1. CuInSnSe4 (Imma): ML-r²SCAN, without spin-orbit coupling, averaged at 300 K, over all directions direction-averaged hole mass 0.79 m_e
2. Hg1 S2 Zn1 (No. 31): ML-DFT-r2SCAN effective mass (holes) 0.73 m_e
3. RbFrCaH4 (I4mm): ML-DFT-r2SCAN effective mass (holes) 1.97 m_e
4. Mg1 O5 Sr3 (No. 140): ML-r²SCAN+U effective mass (holes) 2.18 m_e
5. O6 Te2 Zr1 (No. 92): ML-DFT-r2SCAN effective mass (holes) 4.0 m_e
6. Ca1 Mg5 Se6 (No. 12): ML-r²SCAN+rVV10 effective mass (holes) 0.82 m_e
7. Be1 Bi1 Cd4 La3 Te11 (No. 107): ML-r²SCAN+rVV10 effective mass (holes) 0.60 m_e
8. Cl3 Ti1 Zn1 (No. 2): ML-r²SCAN+U+rVV10 effective mass (holes) 5.2 m_e
9. Ge1 Mo3 O8 Tl2 (No. 186): ML-r²SCAN+U effective mass (holes) 1.76 m_e
10. Sr2Ca3Nb10O30 (P21/c): ML-DFT-r2SCAN effective mass (holes) 6.1 m_e
11. Li1 Na1 Rb2 Se2 (No. 72): ML-r²SCAN+rVV10 effective mass (holes) 2.02 m_e
12. CaMg5Ta2O2N6 (P4bm): ML-DFT-r2SCAN effective mass (holes) 0.73 m_e
13. B2 Ba1 Mg2 O6 (No. 2): ML-DFT-r2SCAN effective mass (holes) 4.2 m_e
14. Cu2 Na2 S4 Ti1 (No. 132): ML-r²SCAN+rVV10 effective mass (holes) 1.25 m_e
15. Bi2 Ca3 Gd1 I9 (No. 47): ML-r²SCAN+rVV10 effective mass (holes) 1.02 m_e
16. P4 Sb2 Zn3 (No. 4): ML-r²SCAN+rVV10 effective mass (holes) 0.41 m_e
17. NaErF4 (P21/m): ML-DFT-r2SCAN effective mass (holes) 5.8 m_e
18. Be2 Ca2 Na3 P4 Rb1 (No. 72): ML-r²SCAN+rVV10 effective mass (holes) 0.67 m_e
19. Ca2 Co3 O14 Sc2 Te2 (No. 31): ML-r²SCAN+U effective mass (holes) 9.7 m_e
20. Bi8 Ge5 O24 Sn1 (No. 82): ML-DFT-r2SCAN effective mass (holes) 4.8 m_e
21. C11H15CaN3O5 (No. 2): ML-r²SCAN+rVV10 effective mass (holes) 9.9 m_e
22. Ba28 Fr2 S16 Se7 Te7 (No. 5): ML-r²SCAN+rVV10 effective mass (holes) 1.47 m_e
23. Cd1 Fe2 S4 (No. 164): ML-r²SCAN+rVV10 effective mass (holes) 1.53 m_e
24. Ca1 Cd1 K4 O4 (No. 15): ML-DFT-r2SCAN effective mass (holes) 10.1 m_e